Approximate values from a learned model for real and hypothetical materials.

Rb2NpMn2NbO12 in P21/c / ML-DFT (r2SCAN) / hole mass 10 m_e
NiZrO3 in No. 161 / ML-r²SCAN+U / hole mass 6 m_e
Na2AlWO5F in No. 62 / ML-DFT (r2SCAN) / hole mass 3.0 m_e
YBi5WO12 in No. 6 / ML-r²SCAN, averaged at 300 K, over all directions / mean hole mass 3.1 mₑ
K4H2S in No. 9 / ML-r²SCAN+rVV10 / hole mass 11 m_e
NiTi11O24 in No. 21 / ML-r²SCAN+U / hole mass 4 m_e
C12H32F2NiO4S6 in No. 2 / ML-r²SCAN+rVV10 / hole mass 21 m_e
Gd15MgTi15SiO48 in No. 1 / ML-r²SCAN+U / hole mass 17 m_e
Rb2NaIrBr6 in No. 164 / ML-r²SCAN+rVV10 / hole mass 3 m_e
RbLi2ScV2O8 in No. 164 / ML-r²SCAN+rVV10, averaged at 300 K / mean hole mass 2.9 mₑ
InTaWO6 in No. 102 / ML-r²SCAN+U / hole mass 2.9 m_e
CeWO5 in C2/c / ML-DFT (r2SCAN) / hole mass 2.1 m_e
B2GeTe in No. 122 / ML-r²SCAN+rVV10 / hole mass 0.32 m_e
CsK(NO3)2 in No. 15 / ML-DFT (r2SCAN) / hole mass 16 m_e
Ra3Be2Zn4P6 in R3m / ML-r²SCAN+rVV10 / hole mass 0.5 m_e
K2CaS2 in No. 14 / ML-r²SCAN+rVV10 / hole mass 10 m_e